# A fitted model's guesses (not simulated directly)

We ran ML-r2SCAN meta-GGA on monoclinic Sn3Pd2Ca2 (C2/m, monoclinic) and found that its spectral width of the indefinite-permittivity range is 0.000 eV. We ran ML-r2SCAN meta-GGA on orthorhombic AuIrW (Imm2, orthorhombic) and found that its spectral width of the indefinite-permittivity range is 0.001 eV. We ran ML-r2SCAN meta-GGA on Zr3Co3Al (Cmcm) and found that its spectral width of the indefinite-permittivity range is 0.000 eV. When hexagonal Zn4NiPr (P-6m2, hexagonal) is calculated with ML-r2SCAN meta-GGA, the spectral width of the indefinite-permittivity range is 0.000 eV. When tetragonal Cu2Mg3La3Ba3Si4 (I-4m2, tetragonal) is calculated with ML-r2SCAN meta-GGA, the spectral width of the indefinite-permittivity range is 0.000 eV. We ran ML-r2SCAN meta-GGA on monoclinic Zn4Ca3P2 (Cm, monoclinic) and found that its spectral width of the indefinite-permittivity range is 0.247 eV. When orthorhombic BiPt3Sb2 (Cmcm, orthorhombic) is calculated with ML-r2SCAN meta-GGA, the spectral width of the indefinite-permittivity range is 0.000 eV. We ran ML-r2SCAN meta-GGA on ZrTi3C2S2 (P3m1) and found that its spectral width of the indefinite-permittivity range is 0.000 eV. When Y8IrAg2 (C2/m) is calculated with ML-r2SCAN meta-GGA, the spectral width of the indefinite-permittivity range is 0.000 eV. When trigonal Al2Ca3 (P31m, trigonal) is calculated with ML-r2SCAN meta-GGA, the spectral width of the indefinite-permittivity range is 0.000 eV. When tetragonal PtCr5Mg (P4/mmm, tetragonal) is calculated with ML-r2SCAN meta-GGA, the spectral width of the indefinite-permittivity range is 0.000 eV. We ran ML-r2SCAN meta-GGA on rhombohedral Bi3O3Pu (R-3, rhombohedral) and found that its spectral width of the indefinite-permittivity range is 0.001 eV. When Ca2Nb8Fe5Ir5 (P4/mmm) is calculated with ML-r2SCAN meta-GGA, the spectral width of the indefinite-permittivity range is 0.000 eV. When orthorhombic Au3La (Cmcm, orthorhombic) is calculated with ML-r2SCAN meta-GGA, the spectral width of the indefinite-permittivity range is 0.000 eV. We ran ML-r2SCAN meta-GGA on TiNi3 (R-3m) and found that its spectral width of the indefinite-permittivity range is 0.000 eV. When tetragonal Sn4PtIr3Ca2 (P-4m2, tetragonal) is calculated with ML-r2SCAN meta-GGA, the spectral width of the indefinite-permittivity range is 0.000 eV. We ran ML-r2SCAN meta-GGA on tetragonal InZn2Ca2 (P4/mbm, tetragonal) and found that its spectral width of the indefinite-permittivity range is 0.000 eV. When V2RuRhMg (Imm2) is calculated with ML-r2SCAN meta-GGA, the spectral width of the indefinite-permittivity range is 0.000 eV. When ErAgIn2 (I4/mmm) is calculated with ML-r2SCAN meta-GGA, the spectral width of the indefinite-permittivity range is 0.000 eV. When tetragonal BiSr3Se4 (I4/mmm, tetragonal) is calculated with ML-r2SCAN+rVV10, the spectral width of the indefinite-permittivity range is 1.475 eV. We ran ML-r2SCAN meta-GGA on monoclinic AgCu4Pd2 (C2/m, monoclinic) and found that its spectral width of the indefinite-permittivity range is 0.000 eV. We ran ML-r2SCAN meta-GGA on orthorhombic Mg5Y3 (Cmmm, orthorhombic) and found that its spectral width of the indefinite-permittivity range is 0.000 eV. When trigonal Al2Zn2MgSr (P-3m1, trigonal) is calculated with ML-r2SCAN meta-GGA, the spectral width of the indefinite-permittivity range is 0.000 eV. When trigonal AlMg2Sc3 (P-3m1, trigonal) is calculated with ML-r2SCAN meta-GGA, the spectral width of the indefinite-permittivity range is 0.000 eV.